These calculated values have been blurred a little, so none is exact.

The approximate DFT-HSE06 prediction for the valence band offset (In0.5Ga0.5P less GaAs) of the In0.5Ga0.5P/GaAs(001) interface is about -0.33 eV.
[approximate DFT-r2SCAN] The migration barrier (in all three dimensions) for Ni_i diffusion in zinc selenide ZnSe (charge state 0) is 0.70 eV.
We report the approximate DFT-r2SCAN top of the highest hop in which the guest moves for migration of the Ru_Pt–V_Pt pair in Pt (remark: The final single points moved r2SCAN's barrier by -0.27 eV, so it depends on the k-points, or on which electronic state a run finds) as about 1.74 eV.
We consider migration of the F_O–V_O pair in titanium oxide TiO2 (P42/mnm, rutile, charge state +3) (remark: The guest and the vacancy have formal charges of one sign, so they may repel, and be kept together only by the definition), for which the approximate DFT-r2SCAN top of the highest hop in which the guest moves is 0.85 eV.
Within the approximate r2SCAN with HSE06 band edges approximation, the hole barrier for PdSb2 on Si(110) (remark: this method failed its lab check) takes the value 0.3 eV.
With exchange and correlation described by approximate DFT-r2SCAN, the segregation energy (from the interior of Si) for Sn in place of Ge or Si at the interface of Si0.75Ge0.25 on Si(001) (0.42×10¹⁴ per cm²) (remark: the alloy is an ordered stand-in) is -0.07 eV.
What does approximate DFT-r2SCAN give for the metastable transition level above valence band (-1/-2) of Si on Hf's site next to interstitial N in monoclinic HfO2 (P21/c)? 3.87 eV.
